Machine-learning estimates, not calculations

When vacancy-assisted diffusion of substitutional Br on O sites in β-Ga<sub>2</sub>O<sub>3</sub> (q=+1) is calculated with surrogate r2SCAN, the migration barrier is 3.69 eV.

When a defect pair of Sc on the Hf site and Ta on the Hf site (ScHf–TaHf) in monoclinic HfO<sub>2</sub> (P2<sub>1</sub>/c) is calculated with estimated HSE06, the association energy for Sc<sub>Hf</sub> (q = -1) + Ta<sub>Hf</sub> (q = -1) -> (Sc<sub>Hf</sub>-Ta<sub>Hf</sub>) (q = -2) (isolated defects minus complex) is -0.15 eV.

When a defect pair of As on the N site and S on the N site (AsN–SN) in AlN is calculated with ML-estimated HSE06, the association energy for As<sub>N</sub> (q = +2) + S<sub>N</sub> (q = +1) -> (As<sub>N</sub>-S<sub>N</sub>) (q = +3) (isolated defects minus complex) is -0.57 eV.

When a defect pair of I on the N site and Sn on the Ga site (IN–SnGa) in GaN is calculated with ML-predicted HSE06 (remark: shallow levels aren't counted), the (1+/3+) thermodynamic transition level above the valence band edge is 2.23 eV.

When a defect pair of As on the Si site and Br on the Si site (AsSi–BrSi) in 4H-SiC is calculated with ML-HSE06, the association energy for p-type limit, E<sub>F</sub> = E<sub>v</sub> (isolated defects minus complex) is -1.4 eV.

We ran surrogate r2SCAN on vacancy-assisted diffusion of substitutional C on O sites in corundum Al<sub>2</sub>O<sub>3</sub> (q=+2) and found that its migration barrier is 2.69 eV.

We ran ML-estimated HSE06 on a defect pair of Al on the W site and Na at an interstitial site (Al<sub>W</sub>–Na<sub>i</sub>) in 2H-WSe<sub>2</sub> (remark: shallow levels aren't counted) and found that its (2−/1−) thermodynamic transition level above the valence band edge is 0.61 eV.

When a defect pair of C on the Zr site and Be at an interstitial site (C<sub>Zr</sub>–Be<sub>i</sub>) in m-ZrO<sub>2</sub> is calculated with surrogate HSE06 (remark: shallow levels aren't counted), the (2−/0) thermodynamic transition level above the valence band edge is 4.17 eV.

We ran ML-HSE06 on a defect pair of P on the O site and H at an interstitial site (P<sub>O</sub>–H<sub>i</sub>) in antiferrodistortive SrTiO<sub>3</sub> (remark: shallow levels aren't counted) and found that its (0/2+) thermodynamic transition level above the valence band edge is 2.1 eV.

We ran ML-HSE06 on a defect pair of Mg on the Zn site and N at an interstitial site (Mg<sub>Zn</sub>–N<sub>i</sub>) in ZnO and found that its association energy for Mg<sub>Zn</sub> (q = 0) + N<sub>i</sub> (q = +2) -> (Mg<sub>Zn</sub>-N<sub>i</sub>) (q = +2) (isolated defects minus complex) is 0.15 eV.

We ran estimated r2SCAN on Mo<sub>i</sub> diffusion in AlAs (q=0) and found that its migration barrier is 1.52 eV.

When a defect pair of Cu on the Si site and F at an interstitial site (Cu<sub>Si</sub>–F<sub>i</sub>) in α-quartz SiO<sub>2</sub> (P3<sub>2</sub>21) is calculated with ML-predicted HSE06, the association energy for Cu<sub>Si</sub> (q = -1) + F<sub>i</sub> (q = -1) -> (Cu<sub>Si</sub>-F<sub>i</sub>) (q = -2) (isolated defects minus complex) is 0.31 eV.

We ran estimated r2SCAN on Hf migration by the interstitial mechanism in GaP (F-43m) (zinc-blende, charge +2) and found that its migration barrier is 1.55 eV.

We ran ML-HSE06 on a defect pair of Au on the Si site and Li at an interstitial site (Au<sub>Si</sub>–Li<sub>i</sub>) in zincblende Si<sub>0.5</sub>Ge<sub>0.5</sub> (ordered alloy) and found that its association energy for neutral pair from neutral constituents (isolated defects minus complex) is 1.35 eV.

We ran ML-estimated HSE06 on a defect pair of P on the O site and C at an interstitial site (P<sub>O</sub>–C<sub>i</sub>) in bixbyite Y<sub>2</sub>O<sub>3</sub> and found that its association energy for P<sub>O</sub> (q = -1) + C<sub>i</sub> (q = -2) -> (P<sub>O</sub>-C<sub>i</sub>) (q = -3) (isolated defects minus complex) is -0.11 eV.

When W<sub>i</sub> diffusion in rhombohedral YOF (q=+1) is calculated with estimated r2SCAN, the migration barrier is 1.52 eV.